{"compound": "Ba3CaAu", "space_group": "Pm-3m", "method": "ML-DFT-r2SCAN", "mean linear CTE at 300 K [ppm/°C]": 18.6}
{"compound": "ZrS₃ monolayer contacted by Zn(0001)", "method": "ML-r2SCAN+rVV10", "unrelaxed work of separation W_sep [J/m²]": 0.42}
{"compound": "CK₇S₂", "space_group": "C2/m", "method": "ML-DFT-r2SCAN", "predicted E_g [eV]": 0.00}
{"compound": "Cr₂Ni₉Pt", "space_group": "Fm-3m", "method": "ML-DFT-r2SCAN", "plasma energy [eV]": 3.41}